Q: What does ML-r2SCAN give for Ba₂Al₄TaCu in Amm2, #38?
A: The average imaginary part of the interband relative permittivity (800–2500 nm) is 27.0.

Q: What does ML-r2SCAN give for LaScAsP in I4/mmm, #139?
A: The average imaginary part of the interband relative permittivity (800–2500 nm) is 9.0.

Q: What does ML-r2SCAN give for LaZn₂B₂N in I4/mmm, #139?
A: The average imaginary part of the interband relative permittivity (800–2500 nm) is 19.2.

Task: estimate the ML-r2SCAN result for ScRhIn₂ in Cmcm, #63.
Answer: average imaginary part of the interband relative permittivity (800–2500 nm) 27.8

Task: estimate the ML-r2SCAN result for SrPd₅Ge₂ in Immm, #71.
Answer: average imaginary part of the interband relative permittivity (800–2500 nm) 34.5

Q: What does ML-r2SCAN give for La2GaZn2Si in P-6m2?
A: The average imaginary part of the interband relative permittivity (800–2500 nm) is 22.4.

Q: What does ML-r2SCAN give for BaNi4Br4F8 in Pmmm?
A: The average imaginary part of the interband relative permittivity (800–2500 nm) is 2.6.

Q: What does ML-r2SCAN give for Co₃Sn₂PtRh₂ in Pmn2₁, #31?
A: The average imaginary part of the interband relative permittivity (800–2500 nm) is 36.8.